Estimated by a model fitted to DFT

compound & theory & remark & result \\
\hline
P6/mmm CoSn(0001) on P6/mmm AlB2(10-11) & ML-predicted r2SCAN+rVV10 & - & separation work 3.3 J/m² \\
BaMoO$_{3}$(110) on a Sr$_{2}$SnS$_{4}$(100) substrate & ML-predicted r2SCAN+rVV10 & this method failed a lab check: work of separation & separation work 1 J/m² \\
P6/mmm TiB2(10-11) on Ia-3 In2O3(110) & ML-predicted r2SCAN+rVV10 & this method failed a lab check: work of separation & separation work 2.8 J/m² \\
PdSb$_{2}$(111) on a WSi$_{2}$(110) substrate & ML-predicted r2SCAN+rVV10 & - & separation work 2.9 J/m² \\
CoGa$_{3}$(100) on a Cu$_{2}$SnTe$_{3}$(010) substrate & ML-predicted r2SCAN+rVV10 & - & separation work 1.3 J/m² \\
Tc(0001) on a TmTl(111) substrate & ML-predicted r2SCAN+rVV10 & - & separation work 3 J/m² \\
P21/m Pt6Si5(001) on R-3m BaGeF6(11-20) & ML-predicted r2SCAN+rVV10 & this method failed a lab check: work of separation & separation work 0.4 J/m² \\
F-43m LiAlSi(110) on F-43m ZnSe(100) & ML-predicted r2SCAN+rVV10 & - & separation work 0.9 J/m² \\
YNi$_{2}$(110) on a Pd(100) substrate & ML-predicted r2SCAN+rVV10 & - & separation work 4.4 J/m² \\
MgAl$_{2}$C$_{2}$(0001) on a ZnGa$_{2}$O$_{4}$(111) substrate & ML-predicted r2SCAN+rVV10 & - & separation work 2.3 J/m² \\
Ru(0001) coating on Ca-ended CaZrO$_{3}$(010) & ML-predicted r2SCAN+rVV10 & this method failed a lab check: a work of adhesion's change between two substrates & ideal work of separation (W$_{sep}$) 1.2 J/m² \\
Ta(100) on a tetragonal MoO$_{2}$(101) substrate & ML-predicted r2SCAN+rVV10 & - & separation work 3.9 J/m² \\
LaGa$_{2}$(10$\bar{1}$1) on a Cu$_{2}$CdGeS$_{4}$(010) substrate & ML-predicted r2SCAN+rVV10 & this method failed a lab check: work of separation & separation work 1.2 J/m² \\
Ni$_{3}$P(110) on a LaMg(100) substrate & ML-predicted r2SCAN+rVV10 & - & separation work 2.9 J/m² \\
Mo$_{3}$Ga(110) on a Nb$_{3}$Pt(100) substrate & ML-predicted r2SCAN+rVV10 & - & separation work 5.2 J/m² \\
AuSn(10$\bar{1}$0) on a Hf$_{3}$Ge$_{2}$(100) substrate & ML-predicted r2SCAN+rVV10 & - & separation work 2.6 J/m² \\
VB(111) on a LaVO$_{4}$(010) substrate & ML-predicted r2SCAN+rVV10 & this method failed a lab check: work of separation & separation work 1.2 J/m² \\
TiAl(101) on a BeSe(111)A substrate & ML-predicted r2SCAN+rVV10 & this method failed a lab check: work of separation & separation work 1.4 J/m² \\
PrMg(110) on a K$_{2}$Te(110) substrate & ML-predicted r2SCAN+rVV10 & this method failed a lab check: work of separation & separation work 0.6 J/m² \\
Cmcm NbB(010) on Fddd TiGe2(010) & ML-predicted r2SCAN+rVV10 & - & separation work 3.7 J/m² \\
P63/mmc Mg(0001) on Pnma Cr3C2(001) & ML-predicted r2SCAN+rVV10 & - & separation work 2.5 J/m² \\
Pm-3m YPt3(111) on I-42d CuAlSe2(103) & ML-predicted r2SCAN+rVV10 & this method failed a lab check: work of separation & separation work 2 J/m² \\
CrB(111) on a LaSe(100) substrate & ML-predicted r2SCAN+rVV10 & - & separation work 2 J/m² \\
P42/mnm TaO2(110) on Im-3m Cr(111) & ML-predicted r2SCAN+rVV10 & - & separation work 2.7 J/m² \\